Machine-learning estimates, not calculations

formula	case	theory	binding energy associated with Ba_Hf(-2) + Si_O(+2) → Ba_Hf–Si_O(0) [eV]
monoclinic HfO2	Ba_Hf-Si_O complex	estimated HSE06	2.58